At the ML-HSE06 level, SrSe in Cmc21 shows an estimated smallest direct gap including spin–orbit coupling (SOC) of 3.09 eV.

According to ML-r2SCAN, Pt<sub>6</sub>Ni<sub>8</sub>CuGaAl in C2/m, monoclinic has a Young's modulus (Y) of 226 GPa.